Surrogate-model predictions

When As on Ge's site next to Sn on Ge's site in rutile GeO2 (P42/mnm) is calculated with ML-DFT-HSE06, the complex binding energy (isolated defects minus complex) for ($\mathrm{As_{Ge}}$-$\mathrm{Sn_{Ge}}$)′ from $\mathrm{As_{Ge}}$′ + $\mathrm{Sn_{Ge}}^{×}$ is 0.01 eV.